ML estimates (not simulated directly):

Dy6MoO12 in R-3; ML-r2SCAN and HSE06; double refraction 0.038
Na2MnBr4 in I4/mmm; ML-HSE06 hybrid DFT; double refraction 0.029
K2NiO2 in Pbcn; ML-r2SCAN meta-GGA; double refraction 0.289
AgTaO(GeO3)2 in Cmcm; ML-r2SCAN and r2SCAN+rVV10; double refraction 0.064
LiTaIrGa in F-43m; ML-r2SCAN meta-GGA; double refraction 0.003
Ba3ZnPtO6 in R-3c; ML-r2SCAN meta-GGA; double refraction 0.134
Rb4Mn3Sb2O10 in P-1; ML-HSE06, on the structure from r2SCAN+U, of the electrons alone, at long wavelengths; double refraction 0.056
BaCuAs2Se7 in P21/c; ML-r2SCAN and HSE06; double refraction 0.281
Y3Sc9B16Mo2O48 in C2/m; ML-HSE06 hybrid DFT; double refraction 0.075
BaMg7Ga4Nb4O24 in P-4; ML-PBE0, of the electrons alone, at long wavelengths; double refraction 0.025
Ba3ZnZrO6 in R-3c; ML-r2SCAN meta-GGA; double refraction 0.066
Ca6CeS8 in Fm-3m; ML-HSE06, of the electrons alone, at long wavelengths; double refraction 0.004
ZnPo in F-43m; ML-r2SCAN, of the electrons alone, at long wavelengths; double refraction 0.003
CrTa2O6 in C2/m; ML-HSE06, of the electrons alone, at long wavelengths; double refraction 0.170
Ba7Mn(LaO3)6 in R-3; ML-r2SCAN+U and HSE06; double refraction 0.027
Sr2LaSbO6 in Pc; ML-r2SCAN meta-GGA; double refraction 0.030